Neither calculated nor measured, every value below is a machine-learned model's estimate of what the named method would find. Some random noise has been added.

Within the surrogate r2SCAN+rVV10 approximation, the relaxed work of adhesion for TiN(001) in contact with LiTaO3(11-20) across an interface containing carbon at 0.17 monolayer coverage (remark: this method failed a lab check: a work of adhesion's change between two substrates) takes the value 1.3 J/m².
Surrogate DFT-r2SCAN predicts the relaxed work of adhesion for an interface holding sulfur at a dose of 6.0e14 cm^-2 between Li(110) and ZnO(10-10) (remark: not checked against measurements) to be 1.5 J/m².
In the surrogate DFT-r2SCAN description of the Tl(0001)/Al-terminated AlB2(0001) stack with hydrogen at a coverage of 0.43 ML between the layers (remark: not checked against measurements), the impurity-modified work of separation is 0.6 J/m².
Surrogate DFT-HSE06 | a Ba–Au defect pair (Ba_Ti–Au_i) in tetragonal SrTiO3 | pairing energy (energy cost of separating the pair) for neutral defects | 1.5 eV
The surrogate DFT-r2SCAN result for the relaxed work of adhesion of Rh(001) in contact with ThO2(111) across an interface containing 11.1 atoms/nm² of hydrogen (remark: not checked against measurements) is 0.4 J/m².
